Approximate values from a learned model for real and hypothetical materials:

crystalline VW–a-ZrO2 interface, with 2 interfacial O atoms per nm²; ML-r2SCAN meta-GGA (remark: a learned potential made the glass; this method failed a lab check); EWF: 3.89 eV
CaZn2P2 (0001) with a TiTe2 (0001) overlayer; ML-r2SCAN+rVV10 with HSE06 band edges (remark: this method failed a lab check); electron Schottky barrier: 1.52 eV